Values estimated by a neural network (not calculations)

We ran ML-r²SCAN on a neutral Nb vacancy (V_Nb) in CaNb2Zn2 (I4/mmm) (Nb-rich conditions) and found that its E_form is 1.9 eV.

We ran ML-r²SCAN on HfTcBi4 (I422) and found that its bulk modulus K is 84 GPa.

We ran ML-r2SCAN+rVV10 on RbKZn2P2 (P-3m1) and found that its hole effective mass m_p* is 0.5 mₑ.

We ran ML-r2SCAN+rVV10 with HSE06 band edges on a film of rhombohedral TlErS2 (0001) on cubic InP (111)B (remark: 4f levels left out) and found that its E_v(TlErS2) - E_v(InP) is 0.1 eV.

We ran ML-r2SCAN+rVV10 with HSE06 band edges on monolayer GaTe contacted by PdBi2 (remark: this method failed a lab check) and found that its Schottky barrier height for electrons is 0.4 eV.

We ran ML-r2SCAN+rVV10 on FeC2N2Se2 (2L) (remark: this method failed a lab check) and found that its separation energy per unit area is 0.23 J m-2.

When a S-on-Cu antisite (S_Cu) in CuAl21S32 (P-4m2) is calculated with ML-HSE (remark: further charges may be stable), the (+1/0) charge transition level above the VBM is 0.8 eV.

We ran ML-r2SCAN+rVV10 on C11H11Br2N2Sb (P21/m) and found that its estimated band gap E_g is 2.3 eV.

When amorphous Si42B25La21P12 oxide is calculated with ML-r²SCAN (remark: a learned potential made the glass), the low-frequency dielectric constant is 7.4.

When an Ac2CrBi2O9(001) slab (C222) is calculated with ML-r2SCAN+rVV10, the VBM depth below vacuum is 5.7 eV.

When a film of rock-salt LiF (100) on pyrite-type RuTe2 (110), lattice match 2 is calculated with ML-r2SCAN+rVV10 with HSE06 band edges, the E_v(LiF) - E_v(RuTe2) is -4.2 eV.

We ran ML-DD-RSH-CAM on a substitutional Li impurity at the Mg site (Li_Mg) in sodalite-type Mg4P6N12S (remark: further charges may be stable) and found that its (0/-1) charge transition level above the VBM is 1.8 eV.

When Co2Pt2O5 (P4_2/m) is calculated with ML-r²SCAN, the shear modulus G is 59 GPa.

When the Ge0.9375Sn0.0625/Si0.3125Ge0.625Sn0.0625 heterojunction grown on Si0.5Ge0.5(001) is calculated with ML-HSE06 + SOC (remark: this method failed a lab check), the E_c(Si0.3125Ge0.625Sn0.0625) - E_c(Ge0.9375Sn0.0625) is -0.1 eV.

When Sr3Zr2Ti(BO3)6 (P-1) is calculated with ML-HSE, the estimated band gap E_g is 4.8 eV.

When Mn15Co4Rh2 (P-3) is calculated with ML-GGA-PBEsol, the E_f is 0.0 eV/atom.